Q: What does ML-DFT (r2SCAN) give for monoclinic CaVGa (P2_1/c, no. 14)?
A: The Debye temperature is 326 K.

Task: estimate the ML-DFT (r2SCAN) result for orthorhombic Y3CuMg (Cmcm, no. 63).
Answer: Debye temperature 273 K

Q: What does ML-DFT (r2SCAN) give for RhTa8C4S8 (R-3m)?
A: The Debye temperature is 356 K.

Task: estimate the ML-DFT (r2SCAN) result for monoclinic Yb2SbSi (P2_1/m, no. 11).
Answer: Debye temperature 236 K

Task: estimate the ML-DFT (r2SCAN) result for hexagonal Zr2Mn3Al (P6_3/mmc, no. 194).
Answer: Debye temperature 452 K

Task: estimate the ML-r²SCAN+rVV10 result for ScGe5 (Cmcm).
Answer: Debye temperature 334 K

Task: estimate the ML-DFT (r2SCAN) result for GaMnAs (F-43m).
Answer: Debye temperature 264 K

Task: estimate the ML-r²SCAN+rVV10 result for orthorhombic ZrSn (P222, no. 16).
Answer: Debye temperature 291 K

Task: estimate the ML-r²SCAN+rVV10 result for hexagonal LaYCuNi (P6_3/mcm, no. 193).
Answer: Debye temperature 188 K

Task: estimate the ML-DFT (r2SCAN) result for tetragonal RuNi6Ag (P4/mmm, no. 123).
Answer: Debye temperature 438 K

Task: estimate the ML-DFT (r2SCAN) result for rhombohedral MoIn2SbO6 (R3, no. 146).
Answer: Debye temperature 347 K

Q: What does ML-r²SCAN+rVV10 give for O11H8N2S (P21)?
A: The Debye temperature is 360 K.